Surrogate-model predictions

According to estimated r2SCAN+rVV10, Nb₂O₅(111) on top of BeSe(110) has an interfacial work of separation of 0.59 J m-2.
According to estimated r2SCAN+rVV10, PrMg₂(111) on top of La₂GeI₂(0001) (remark: this method failed a lab check: work of separation) has an interfacial work of separation of 0.56 J m-2.
According to estimated r2SCAN+rVV10, Mg(10-11) on top of ZnSnO₃(11-20) (remark: this method failed a lab check: work of separation) has an interfacial work of separation of 2.71 J m-2.
According to estimated r2SCAN+rVV10, Ni₃Sn₄(001) on top of Mg₃NF₃(100) (remark: this method failed a lab check: work of separation) has an interfacial work of separation of 1 J m-2.
According to estimated r2SCAN+rVV10, Pbam Ru5Si3(100) on I4/mmm ZrAl3(001) has an interfacial work of separation of 4.31 J m-2.
According to estimated r2SCAN+rVV10, R-3m Y2C(0001) on Pm-3m ErMg(100) has an interfacial work of separation of 1.95 J m-2.
According to estimated r2SCAN+rVV10, YOF(0001) on top of AgGaS₂(110) has an interfacial work of separation of 0.33 J m-2.
According to estimated r2SCAN+rVV10, CuSe₂(010) on top of WP₂(021) has an interfacial work of separation of 0.53 J m-2.
At the estimated r2SCAN+rVV10 level, FeAl₆(111) on top of Ag₂ZnSiO₄(010) (remark: this method failed a lab check: work of separation) shows an interfacial work of separation of 2.14 J m-2.
According to estimated r2SCAN+rVV10, Ccce AuSn4(110) on P41212 Ti5Si4(001) has an interfacial work of separation of 2.5 J m-2.
According to estimated r2SCAN+rVV10, Co₂Si(001) on top of Cu(110) has an interfacial work of separation of 3.41 J m-2.
At the estimated r2SCAN+rVV10 level, PtCoO₂(01-12) on top of V₂C(010) shows an interfacial work of separation of 3.68 J m-2.
At the estimated r2SCAN+rVV10 level, R-3m RbTmO2(0001) on C2/c Lu2SiO5(10-1) shows an interfacial work of separation of 0.4 J m-2.
At the estimated r2SCAN+rVV10 level, Pm-3m HoRh(110) on P63/mmc Be(0001) shows an interfacial work of separation of 2.95 J m-2.
At the estimated r2SCAN+rVV10 level, CaH₂(011) on top of CaZnF₄(101) shows an interfacial work of separation of 1.54 J m-2.
According to estimated r2SCAN+rVV10, NbP(101) on top of NdCd(100) has an interfacial work of separation of 3.35 J m-2.
According to estimated r2SCAN+rVV10, an Y(0001)/CrB-structured VB(101) stack (remark: this method has passed no lab check, and failed one on pairs that react) has an interfacial work of separation of 3.18 J m-2.
According to estimated r2SCAN+rVV10, TiRe(111) on top of SrTiO₃(110) (remark: this method failed a lab check: work of separation) has an interfacial work of separation of 2.15 J m-2.
According to estimated r2SCAN+rVV10, Sn(100) on top of Rb₂Se(110) (remark: this method failed a lab check: work of separation) has an interfacial work of separation of 0.49 J m-2.
According to estimated r2SCAN+rVV10, Ag(111) on top of CuBSe₂(110) (remark: this method failed a lab check: work of separation) has an interfacial work of separation of 0.62 J m-2.
At the estimated r2SCAN+rVV10 level, TaC(100) on top of β-Co(110) shows an interfacial work of separation of 2.78 J m-2.
At the estimated r2SCAN+rVV10 level, Fd-3m Ge(110) on Pm-3m Na3OCl(110) shows an interfacial work of separation of 0.96 J m-2.
According to estimated r2SCAN+rVV10, β-Co(110) on top of CuSbS₂(001) (remark: this method failed a lab check: work of separation) has an interfacial work of separation of 2.3 J m-2.
At the estimated r2SCAN+rVV10 level, R-3m RbSmS2(0001) on P63/mmc WS2(0001) shows an interfacial work of separation of 0.22 J m-2.